amorphous Si64Ge36 oxynitride with 43% N | ML-r2SCAN (remark: a learned potential made the glass) | static dielectric constant: 6.8
amorphous Ge25Te56Se19 | ML-r2SCAN (remark: a learned potential made the glass) | static dielectric constant: 20
amorphous Si0.58S0.42 | ML-r2SCAN (remark: a learned potential made the glass) | static dielectric constant: 8
amorphous In0.49Al0.21Si0.16Zn0.14O1.51 | ML-r2SCAN (remark: a learned potential made the glass) | static dielectric constant: 12
amorphous Ta0.83Si0.17O2.42 | ML-r2SCAN (remark: a learned potential made the glass) | static dielectric constant: 15
amorphous Y0.65Te0.35O1.68 | ML-r2SCAN (remark: a learned potential made the glass) | static dielectric constant: 18
amorphous In0.37P0.37Te0.26 | ML-r2SCAN (remark: a learned potential made the glass) | static dielectric constant: 22
amorphous Zn56Ta27Zr17 oxide | ML-r2SCAN (remark: a learned potential made the glass) | static dielectric constant: 18
amorphous silicon boron oxynitride (Si0.9B0.1O0.294N1.104) | ML-r2SCAN (remark: a learned potential made the glass) | static dielectric constant: 7.4
amorphous Hf38Cu35Al27 oxide | ML-r2SCAN (remark: a learned potential made the glass) | static dielectric constant: 15
amorphous W53K26Si14Hf7 oxide | ML-r2SCAN (remark: a learned potential made the glass) | static dielectric constant: 8
amorphous tin aluminum boron oxynitride (Sn0.7Al0.22B0.08O1.345N0.336) | ML-r2SCAN (remark: a learned potential made the glass) | static dielectric constant: 16
amorphous Ta0.34B0.28Ge0.2Si0.18O2.03 | ML-r2SCAN (remark: a learned potential made the glass) | static dielectric constant: 8
amorphous Si95B5 oxynitride with 48% N | ML-r2SCAN (remark: a learned potential made the glass) | static dielectric constant: 5.9
amorphous Si59Sr22Zr19 oxide | ML-r2SCAN (remark: a learned potential made the glass) | static dielectric constant: 9
amorphous In0.86Si0.1Ga0.04O1.55 | ML-r2SCAN (remark: a learned potential made the glass) | static dielectric constant: 15
amorphous Zn0.5P0.36B0.14O1.61 | ML-r2SCAN (remark: a learned potential made the glass) | static dielectric constant: 8
amorphous Bi0.58Sn0.25Ga0.12Zn0.05O1.6 | ML-r2SCAN (remark: a learned potential made the glass) | static dielectric constant: 21
amorphous Al67B28Si5 oxide | ML-r2SCAN (remark: a learned potential made the glass) | static dielectric constant: 6.8
amorphous Te0.79As0.1Sb0.08Sn0.03 | ML-r2SCAN (remark: a learned potential made the glass) | static dielectric constant: 40
amorphous In0.97Ta0.03O1.53 | ML-r2SCAN (remark: a learned potential made the glass) | static dielectric constant: 17
amorphous SnInGaOx (Sn:In:Ga = 45:32:23) | ML-r2SCAN (remark: a learned potential made the glass) | static dielectric constant: 15
amorphous Al0.31Nb0.3Mg0.25Y0.14O1.68 | ML-r2SCAN (remark: a learned potential made the glass) | static dielectric constant: 15
amorphous Al0.64Bi0.31Ti0.05O1.52 | ML-r2SCAN (remark: a learned potential made the glass) | static dielectric constant: 14
amorphous Nb0.74Pb0.26O2.11 | ML-r2SCAN (remark: a learned potential made the glass) | static dielectric constant: 24
amorphous indium gallium oxide (Ga/(In+Ga) = 0.31) | ML-r2SCAN (remark: a learned potential made the glass) | static dielectric constant: 15
amorphous Al0.64Si0.3Zr0.06O1.68 | ML-r2SCAN (remark: a learned potential made the glass) | static dielectric constant: 8
amorphous In0.6W0.31Al0.09O1.96 | ML-r2SCAN (remark: a learned potential made the glass) | static dielectric constant: 14
amorphous silicon boron calcium oxynitride (Si0.57B0.25Ca0.18O1.453N0.161) | ML-r2SCAN (remark: a learned potential made the glass) | static dielectric constant: 5.9
amorphous Te0.42S0.37Ge0.21 | ML-r2SCAN (remark: a learned potential made the glass) | static dielectric constant: 14
amorphous Si34Ge31Se35 | ML-r2SCAN (remark: a learned potential made the glass) | static dielectric constant: 14
amorphous Si0.66La0.19Ti0.08Al0.07O1.87 | ML-r2SCAN (remark: a learned potential made the glass) | static dielectric constant: 8